All values below are estimates from a machine-learned model of what the named method would give, not calculations or measurements. Some random noise has been added.

In the case of the defect in germanium made by adding the Cr_i defect to a monovacancy with four P substituted in its first shell (remark: all defects neutral), the interstitial-to-cluster binding energy from ML-predicted HSE06 is 3.3 eV.
This section concerns a vacant Si site and the Cr_i defect side by side in 4H-SiC, whose neutral binding energy (referenced to the two isolated neutral defects, positive if pairing is favoured) in ML-predicted HSE06 is 9.5 eV.
The trapping energy (energy released when the neutral cluster binds one more neutral interstitial) for an extra vanadium atom between lattice sites attached to a cluster of one Bi substituted next to a vacancy in Si, according to ML-predicted HSE06, is 2.4 eV.
According to ML-predicted HSE06, the neutral-pair binding energy (positive when the pair is more stable than its separate neutral parts) for Ni on the Si sublattice and S on the Si sublattice side by side in SiGe (F-43m) equals about 1.71 eV.
The interface segregation energy for one Cr atom in an interstitial position at the buried interface of ScPd3 (relaxed from COD 1523568)-covered Si(111) (remark: an idealized interface), according to ML-predicted r2SCAN, is about -1.1 eV.
In ML-predicted HSE06, the pair stabilization energy (energy saved by combining two neutral defects into a neutral complex) associated with the first-neighbour pair formed by one H atom in place of a host N atom and one Na atom in an interstitial position in wurtzite AlN is about 3.7 eV.
Modelling an interstitial Al atom and a single Be atom replacing Si in adjacent positions in the SiO2 lattice with ML-predicted HSE06, one finds that the neutral-state binding energy is 9.91 eV.
For Au(111) in contact with KCl(001) (rock salt structure) across an interface containing 9.4e14 atoms/cm² of F (remark: this method failed a lab check: a work of adhesion's change between two substrates), we find the ML-predicted r2SCAN+rVV10 film-substrate work of separation (including relaxation, with the impurity remaining on the surface where it is more stable) to be 0.8 J/m2.
With exchange and correlation described by ML-predicted HSE06, the neutral binding energy (referenced to the two isolated neutral defects, positive if pairing is favoured) for a pair of adjacent defects in germanium comprising the C_i defect and Na on a host lattice site is 3.35 eV.
With ML-predicted r2SCAN, the segregation energy (energy change on moving the dopant from inside the semiconductor to its most stable interface site) for Ge on the Si sublattice placed at the TaMoN-on-Si(001) interface (remark: an idealized interface) is -0.5 eV.
When As substituting for Si where YGe (CrB type) meets SiGe(001) (remark: an idealized interface) is treated with ML-predicted r2SCAN, the interfacial segregation energy is about -1.4 eV.
Estimated dopant segregation energy (best interface site relative to the semiconductor interior, negative if the interface is preferred) for one vanadium atom in an interstitial position at the interface of NbGe2 (CrSi2 type) on Ge(110) (remark: an idealized interface) (ML-predicted r2SCAN): -2.8 eV.
The short answer is that the ML-predicted r2SCAN relaxed interfacial work of separation for the Cu(001)-on-FeSi-type CoSi(110) interface carrying O at a dose of 7.4e14 cm^-2 (remark: not checked against measurements) is 1.5 J/m2.
With the ML-predicted HSE06 functional, the stepwise interstitial binding energy for an extra Ru atom between lattice sites trapped by a monovacancy with two Sn substituted in its first shell in Si (remark: all defects neutral) works out to 2.3 eV.
For the binding energy (energy released when two neutral defects form a neutral pair) of a pair of adjacent defects in germanium comprising one vanadium atom in an interstitial position and Ni at an interstitial site, ML-predicted HSE06 yields about 1.6 eV.
